Estimated by a model fitted to DFT

| Compound | Space group | Case | Method | Migration barrier [eV] |
|---|---|---|---|---|
| 4H-carborundum | - | interstitial Ca diffusion, doubly positive | estimated DFT-r2SCAN | 2.39 |
| wurtzite zinc monoxide | - | interstitial Ar diffusion, net charge 0 | surrogate DFT-r2SCAN | 0.75 |
| HfO2 | Pca21 | Fe migration by the interstitial mechanism, polar orthorhombic, charge +2 | ML-DFT-r2SCAN | 2.82 |
| zircon-type ZrSiO4 | - | interstitial As diffusion, net charge +5 | surrogate DFT-r2SCAN | 1.5 |
| ZnSe | F-43m | C migration by the vacancy mechanism, zinc-blende, on Se's site, paired with a vacancy of Se, charge +2 | ML-DFT-HSE06 | 1.82 |
| rock salt magnesium monoxide | - | interstitial S diffusion, doubly negative | ML-predicted DFT-r2SCAN | 1.6 |
| Si3N4 | P63/m | Pd migration by the interstitial mechanism, β-phase, charge +2 | estimated DFT-HSE06 | 0.42 |
| Al2O3 | R-3c | S migration by the vacancy mechanism, corundum, on O's site, paired with a vacancy of O, charge -2 | ML-predicted DFT-r2SCAN | 5.25 |
| zinc blende ZnS | - | interstitial Co diffusion, triply positive | ML-estimated DFT-r2SCAN | 0.99 |
| zinc blende gallium monoarsenide | - | Va_Ga-mediated Mn_Ga diffusion, singly positive | ML-predicted DFT-HSE06 | 2.21 |
| zinc blende indium monophosphide | - | interstitial Sc diffusion, triply positive | surrogate DFT-r2SCAN | 1.61 |
| cuprite red copper oxide | - | interstitial Si diffusion, doubly negative | ML-DFT-r2SCAN | 0.62 |